Summary
MnCa<sub>2</sub>Li<sub>4</sub>O<sub>5</sub>
ML-estimated volume per atom: 10.78 Å^3